Estimates for ideal, clean interfaces

formula; functional; remark; result
Fm-3m Cu(111) on I4/mmm HfH2(101); ML-r2SCAN+rVV10; -; work of separation per unit area 2.61 J/m²
Cmcm LaRh(010)/P63/mmc Os(10-10) stack; ML-r2SCAN+rVV10; -; work of separation per unit area 3.29 J/m²
Fm-3m Au(110)/I-42m Cu2CdGeSe4(001) stack; ML-r2SCAN+rVV10; this method failed a lab check: work of separation; work of separation per unit area 1.06 J/m²
P21/m MoTe2(001)/F-43m GaSb(110) stack; ML-r2SCAN+rVV10; this method failed a lab check: work of separation; work of separation per unit area 0.21 J/m²
Pm-3m FeNi3(100)/Fd-3m C(100) stack; ML-r2SCAN+rVV10; this method failed a lab check: work of separation; work of separation per unit area 6.97 J/m²
P63mc CdBr2(0001) on P63mc InN(10-10); ML-r2SCAN+rVV10; -; work of separation per unit area 0.35 J/m²
Ce(111) on CoO-ended PtCoO2(01−11) (delafossite structure); ML-r2SCAN+rVV10; this method has passed no lab check, and failed one on pairs that react; interface separation energy 4.05 J/m²
P-3m1 Ta2C(0001) on P63mc PbI2(0001) [4H polytype]; ML-r2SCAN+rVV10; this method failed a lab check: work of separation; work of separation per unit area 0.77 J/m²